Values estimated by a neural network for materials that may not exist (not simulated directly):

[ML-r2SCAN+rVV10] BiAlSe3 [Cmc21]: energy difference between the first and second conduction bands = 0.14 eV